Surrogate-model predictions for known or invented materials.

With ML-DFT (r2SCAN), we obtain for the (100) MgGeO₃ surface [P2₁/c] a predicted E_gap at the surface of 3.76 eV.
Calculations on the (110) Cu₂Po₂O₅Cl₂ surface [P4̄] with ML-DFT (r2SCAN) yield a predicted E_gap at the surface of 1.09 eV.
Calculations on the (100) Ba₄Ga₆O₁₂Te surface [I4̄3m] with ML-DFT (r2SCAN) yield a predicted E_gap at the surface of 1.28 eV.
Calculations on the (011) Cs₂Al₂O(PO₄)₂ surface [P1̄] with ML-DFT (r2SCAN) yield a predicted E_gap at the surface of 5.19 eV.
Calculations on the (001) Y₂CaO₄ surface [C2/m] with ML-DFT (r2SCAN) yield a predicted E_gap at the surface of 4.04 eV.
Calculations on the (101) InBeTaS₅ surface [P1̄] with ML-DFT (r2SCAN) yield a predicted E_gap at the surface of 0.64 eV.
Calculations on the (010) surface of Mn6CuP3O16 [Cc] with ML-DFT (r2SCAN) yield a predicted E_gap at the surface of 0.38 eV.
Calculations on the (001) La₃BiCrS₇ surface [P2₁] with ML-DFT (r2SCAN) yield a predicted E_gap at the surface of 0.40 eV.